{"formula": "B₄H₄BaO₆", "sg": "P2₁/c", "xc": "ML-r2SCAN+rVV10", "hole mass [m_e]": 8.2}